Properties predicted by machine learning for possibly hypothetical materials (not calculations).

formula, functional, remark, separation work [J m-2]
"ScF3 (110)/Ge (110) interface, fit 2", ML-r2SCAN+rVV10, this method failed a lab check, 0.78
P63mc GaN(10-10) on Pnma Sb2S3(100), ML-r2SCAN+rVV10, this method failed a lab check, 0.66
Ti2AlN (10-10)/Ta2C (0001) interface, ML-r2SCAN+rVV10, this method failed a lab check, 3.29
Au (100)/LuPd (100) interface, ML-r2SCAN+rVV10, this method failed a lab check, 3.64
"Pm-3m PaIr3(100) on P-3m1 HfTe2(0001), fit 2", ML-r2SCAN+rVV10, this method failed a lab check, 1.68
Cu2ZnSiS4 (010)/BaAl2O4 (0001) interface, ML-r2SCAN+rVV10, this method failed a lab check, 0.75
Na2O (110)/CuAlS2 (110) interface, ML-r2SCAN+rVV10, this method failed a lab check, 1.65
I4/mmm Ba2ZrO4(001) on C2/c PrNbO4(22-1), ML-r2SCAN+rVV10, this method failed a lab check, 1.12
BaO (100)/ZnF2 (100) interface, ML-r2SCAN+rVV10, this method failed a lab check, 0.38
"SrTl (110)/SrF2 (110) interface, fit 2", ML-r2SCAN+rVV10, this method failed a lab check, 0.83
P21/c As2Se3(010) on P63/mmc Na3As(0001), ML-r2SCAN+rVV10, this method failed a lab check, 0.49
Fd-3m Si(100) on P-3m1 PtS2(0001), ML-r2SCAN+rVV10, this method failed a lab check, 1.01